Calculated results with some random noise added

Q: What does approximate r2SCAN give for interstitial Ti diffusion in InGaZnO4 (P2/m) (ordered crystalline, charge +4) (remark: In r2SCAN a form with the displaced host atom further from the guest, or the host further rearranged, lies up to 0.9 eV below the lowest compact form)?
A: The migration barrier (along [0 1 0]) is 1.42 eV.

Task: estimate the approximate HSE06 result for Hf_In bound to a nearest-neighbour In vacancy [-2] in In2O3 (bixbyite).
Answer: activation energy for migration (in all three dimensions) 2.54 eV

Q: What does approximate HSE06 give for Ta interstitial, q = +2 in YOF (R-3m) (rhombohedral, unpaired electrons: 1) (remark: In r2SCAN the search met a form with two or more host atoms on other elements' sites, 2.2 eV under the path's top)?
A: The diffusion barrier (within the (0 0 1) plane) is 3.66 eV.

Q: What does approximate HSE06 give for Al_int [+1] in Si2N2O (orthorhombic)?
A: The migration barrier (along [0 0 1]) is 0.04 eV.

Q: What does approximate r2SCAN give for substitutional Mo on the Ta sublattice diffusing with a Ta vacancy in Ta (Im-3m) (bcc)?
A: The migration enthalpy (in all three dimensions) is 1.27 eV.

Task: estimate the approximate r2SCAN result for vacancy-mediated Hf_In (V_In partner), q = -2 in zinc-blende InP.
Answer: energy barrier for diffusion (excluding formation) (in all three dimensions) 1.72 eV

Q: What does approximate r2SCAN give for Co atom at an interstitial site [+1] in Cu2O (cuprite, unpaired electrons: 2) (remark: The search reached its limit of time before it had tried every likely hop, so a lower path is likelier than usual)?
A: The migration energy (in all three dimensions) is 0.42 eV.

Task: estimate the approximate r2SCAN result for N_int in charge state -1 in Y3Al5O12 (garnet).
Answer: rate-limiting migration barrier (along [1 1 -1]) 1.06 eV